Machine-learning estimates, not calculations

ML-predicted HSE06 predicts that Mg on Cu's site next to interstitial Fe in cuprite Cu2O has a binding energy of the pair in charge state +1 of 0.72 eV.

surrogate HSE06 gives a complex of F substituting for N and W substituting for B in BN (space group F-43m) a stabilization energy of the pair in F_N(-2) + W_B(-1) → F_N–W_B(-3) of 3.8 eV.

ML-HSE06 predicts that a complex of La on the Zn sublattice and the H_i defect at nearest-neighbour separation in zinc-blende ZnTe has a binding energy of the neutral pair of 2.83 eV.

ML-estimated HSE06 gives interstitial Na immediately neighbouring interstitial Fe in cubic Y2O3 (space group Ia-3) a reaction energy gain for Fe_i(+1) + Na_i(+1) → Fe_i–Na_i(+2) of -0.22 eV.